ML estimates for real and hypothetical materials.

Calculations on amorphous As0.47S0.37Ge0.16 with ML-r2SCAN+D3 (remark: a learned potential made the glass) yield a predicted electronic gap not counting tail states of 1.6 eV.
With ML-HSE06, we obtain for amorphous Ta60Sb33La7 oxynitride with 14% N (remark: a learned potential made the glass) a predicted band gap E_g including band-tail states of 3.6 eV.
Calculations on amorphous Se0.53Si0.33Ga0.14 with ML-HSE06 (remark: a learned potential made the glass) yield a predicted electronic gap not counting tail states of 2.4 eV.
Calculations on amorphous S0.58Te0.21As0.14Si0.07 with ML-HSE06 (remark: a learned potential made the glass) yield a predicted electronic gap not counting tail states of 2.1 eV.
With ML-r²SCAN, we obtain for amorphous Si72Ta19Ti9 oxynitride with 15% N (remark: a learned potential made the glass) a predicted band gap E_g including band-tail states of 2.5 eV.
With ML-r²SCAN, we obtain for amorphous aluminum silicon oxynitride (Si/(Al+Si) = 0.48, N/(N+O) = 0.27) (remark: a learned potential made the glass) a predicted band gap E_g including band-tail states of 3.5 eV.
Calculations on amorphous silicon lanthanum magnesium oxynitride (La/(Si+La+Mg) = 0.26, Mg/(Si+La+Mg) = 0.08, N/(N+O) = 0.34) with ML-r²SCAN (remark: a learned potential made the glass) yield a predicted band gap E_g including band-tail states of 3.3 eV.
With ML-HSE06, we obtain for amorphous Si0.51La0.44Ti0.05O1.78 (remark: a learned potential made the glass) a predicted band gap E_g including band-tail states of 5.3 eV.
With ML-r²SCAN, we obtain for amorphous Si0.71Y0.22Ti0.07O1.89 (remark: a learned potential made the glass) a predicted band gap E_g including band-tail states of 3.6 eV.
With ML-r²SCAN, we obtain for amorphous Ti0.67Si0.21Sc0.12O1.94 (remark: a learned potential made the glass) a predicted band gap E_g including band-tail states of 2.9 eV.
Calculations on amorphous silicon aluminum yttrium oxynitride (Al/(Si+Al+Y) = 0.33, Y/(Si+Al+Y) = 0.05, N/(N+O) = 0.38) with ML-r²SCAN (remark: a learned potential made the glass) yield a predicted band gap E_g including band-tail states of 3.5 eV.
With ML-HSE06, we obtain for amorphous Si0.69Al0.17La0.14O1.85 (remark: a learned potential made the glass) a predicted band gap E_g including band-tail states of 5.7 eV.
With ML-r2SCAN+D3, we obtain for amorphous Se0.61As0.2Ga0.16Ge0.03 (remark: a learned potential made the glass) a predicted electronic gap not counting tail states of 1.6 eV.
Calculations on amorphous La0.39Y0.35Si0.26O1.63 with ML-r²SCAN (remark: a learned potential made the glass) yield a predicted band gap E_g including band-tail states of 4.3 eV.
With ML-r²SCAN, we obtain for amorphous Si39La34Ta17Ti10 oxide (remark: a learned potential made the glass) a predicted band gap E_g including band-tail states of 3.6 eV.
Calculations on amorphous Si0.65Al0.21Ti0.08La0.06O1.86 with ML-HSE06 (remark: a learned potential made the glass) yield a predicted band gap E_g including band-tail states of 4.8 eV.